# Predictions of a model fitted to DFT for materials that may not exist (not first-principles results)

[ML-r2SCAN+rVV10 with HSE06 band edges] Sr3P4 (100) (Fdd2)/platinum disulfide (0001) (P-3m1): valence-band edge of Sr3P4 above that of PtS2 = 0.06 eV
[ML-r2SCAN+rVV10 with HSE06 band edges] aluminum antimonide (110) (F-43m)/cadmium telluride (110) (F-43m): valence-band edge of AlSb above that of CdTe = 0.54 eV
[ML-r2SCAN+rVV10 with HSE06 band edges] strontium chloride (110) (Fm-3m)/Ba4As2O (001) (I4/mmm): valence-band edge of SrCl2 above that of Ba4As2O = -4.07 eV
[ML-r2SCAN+rVV10 with HSE06 band edges] Sr3SiO (100) (Pnma)/lanthanum oxyorthosilicate (100) (P2_1/c): valence-band edge of Sr3SiO above that of La2SiO5 = 4.55 eV
[ML-r2SCAN+rVV10 with HSE06 band edges] MgRh2O4 (100) (Fd-3m)/yttrium nitride (100) (Fm-3m): valence-band edge of MgRh2O4 above that of YN = -1.02 eV
[ML-r2SCAN+rVV10 with HSE06 band edges] beryllium sulfide (110) (F-43m)/zirconia (101) (I4_1/amd): valence-band edge of BeS above that of ZrO2 = 2.19 eV
[ML-r2SCAN+rVV10 with HSE06 band edges] sodium chloride (100) (Fm-3m)/CZTSe (001) (I-4): valence-band edge of NaCl above that of Cu2ZnSnSe4 = -3.18 eV
[ML-r2SCAN+rVV10 with HSE06 band edges] BaCu2O2 (100) (I4_1/amd)/rubidium selenide (111) (Fm-3m): valence-band edge of BaCu2O2 above that of Rb2Se = 0.51 eV
[ML-r2SCAN+rVV10 with HSE06 band edges] yttrium fluoride (101) (Pnma)/sodium bismuthate (0001) (R-3): valence-band edge of YF3 above that of NaBiO3 = -2.88 eV
[ML-r2SCAN+rVV10 with HSE06 band edges] zirconia (001) (P4_2/nmc)/BaCu2Se2 (101) (Pnma), lattice match 2: valence-band edge of ZrO2 above that of BaCu2Se2 = -3.91 eV
[ML-r2SCAN+rVV10 with HSE06 band edges] Pnma GeS(100) on Fm-3m BaF2(110), fit 2: valence-band edge of GeS above that of BaF2 = 3.89 eV
[ML-r2SCAN+rVV10 with HSE06 band edges] Fm-3m KCl(100) on R-3m SmSI(0001) (remark: 4f levels left out): valence-band edge of KCl above that of SmSI = -0.61 eV
[ML-r2SCAN+rVV10 with HSE06 band edges] Al5C3N (0001) (P6_3/mmc)/boron phosphide (100) (F-43m): valence-band edge of Al5C3N above that of BP = -1.26 eV
[ML-r2SCAN+rVV10 with HSE06 band edges] gallium(II) sulfide (0001) (P6_3/mmc)/silver aluminum sulfide (101) (I-42d): valence-band edge of GaS above that of AgAlS2 = 0.16 eV
[ML-r2SCAN+rVV10 with HSE06 band edges] cesium germanium iodide (11-20) (R3m)/Na2HgO2 (110) (I4/mmm), lattice match 2: valence-band edge of CsGeI3 above that of Na2HgO2 = 1.08 eV
[ML-r2SCAN+rVV10 with HSE06 band edges] molybdenum disulfide (0001) (R3m)/copper indium sulfide (110) (I-42d): valence-band edge of MoS2 above that of CuInS2 = 0.02 eV
[ML-r2SCAN+rVV10 with HSE06 band edges] dysprosium oxide (110) (Ia-3)/cadmium selenide (110) (F-43m) (remark: 4f levels left out): valence-band edge of Dy2O3 above that of CdSe = -1.20 eV
[ML-r2SCAN+rVV10 with HSE06 band edges] bismuth oxysulfide (110) (Pnnm)/calcium fluoride (110) (Fm-3m): valence-band edge of Bi2O2S above that of CaF2 = 4.12 eV
[ML-r2SCAN+rVV10 with HSE06 band edges] I41/amd TaBO4(100) on I4/mmm BaO2(001): valence-band edge of TaBO4 above that of BaO2 = -3.01 eV
[ML-r2SCAN+rVV10 with HSE06 band edges] GST124 (0001) (R-3m)/barium titanate (110) (P4mm): valence-band edge of GeSb2Te4 above that of BaTiO3 = 2.29 eV
[ML-r2SCAN+rVV10 with HSE06 band edges] I41/a CaZnF4(112) on C2/c Nb2O5(100): valence-band edge of CaZnF4 above that of Nb2O5 = -1.67 eV
[ML-r2SCAN+rVV10 with HSE06 band edges] aluminum antimonide (100) (F-43m)/Ca3BiN (110) (Pm-3m), lattice match 3: valence-band edge of AlSb above that of Ca3BiN = -0.35 eV
[ML-r2SCAN+rVV10 with HSE06 band edges] Fm-3m LiBr(100) on R-3 Ba2BiSbO6(01-12): valence-band edge of LiBr above that of Ba2BiSbO6 = -1.45 eV
[ML-r2SCAN+rVV10 with HSE06 band edges] calcium monophosphide (10-10) (P-62m)/copper indium sulfide (110) (I-42d): valence-band edge of CaP above that of CuInS2 = 0.59 eV